Estimated by a model fitted to DFT

[estimated r²SCAN+rVV10] D019 Ti3Al(0001) on top of orthorhombic LaFeO3(110) (remark: this method failed a lab check: work of separation): ideal work of separation = 3.05 J/m²